Estimates, from a fitted model

Columns: ML-estimated energy of formation [eV per atom]; ML-estimated linear thermal expansion coefficient [10⁻⁶ K⁻¹]; ML-estimated volume per atom [Å^3]; ML-estimated bulk modulus B [gigapascals]; ML-estimated thermal conductivity [W/(cm K)]
vanadium cobalt carbide V₂CoC -0.38, 8.2, 10.76, 225, 0.273
orthorhombic F₂ILiO₂ (Cmcm) -1.5, 31.4, 13.74, 26.6, 0.0091
Mg8Ni5 -0.14, 17.5, 16.60, 72, 0.368
Ca₂H₃I -0.9, 20.2, 17.48, 35.1, 0.0295
Li₂SO₃ -2.0, 24.0, 11.40, 37.4, 0.0247
Mn₂SF₁₀ -2.4, 21.7, 14.01, 25.8, 0.0121
rubidium ruthenium chloride Rb₂RuCl₆ -1.5, 35.6, 27.0, 14.6, 0.0082
OsBr4 -0.31, 28.6, 29.1, 13.0, 0.0141
rhombohedral Gd₃Pt₄ intermetallic (R3̄) -1.1, 11.0, 20.7, 125, 0.070
K₀.₀₄Li₁₆.₃₈Pb₄ intermetallic -0.39, 36.6, 18.61, 23.8, 0.107
Mn2Ge5 -0.05, 17.7, 15.47, 89, 0.094
GeZr -0.9, 9.9, 18.64, 130, 0.162
Tl₂Se₃ (thallium(III) selenide) -0.23, 20.4, 28.1, 22.2, 0.0054
Ru₉Y intermetallic -0.04, 7.6, 14.95, 239, 0.242
Cu2Si (P63/mmc) -0.06, 16.6, 12.70, 132, 0.73
Gd3Ti4 -0.07, 10.4, 23.4, 62, 0.068
molybdenum bromide MoBr₅ -0.57, 32.3, 30.3, 11.2, 0.0119
Rb3N 0.08, 39.9, 44.1, 10.1, 0.0126
tetragonal Ce₂Sn intermetallic (I4/mmm) -0.68, 13.1, 31.4, 46.0, 0.0234
Ag8SiO6 -0.73, 13.3, 14.69, 84, 0.0107
monoclinic chromium ruthenium oxide CrRuO₅ (C2/c) -1.4, 15.0, 13.27, 39.7, 0.0479
cobalt germanide CoGe₃ -0.11, 13.6, 15.67, 118, 0.159
strontium calcium nitride Sr₀.₈₅Ca₀.₁₅N₆ 0.02, 23.9, 14.57, 42.7, 0.0279
lithium arsenide Li₁₅As₂ -0.32, 37.0, 17.87, 19.3, 0.220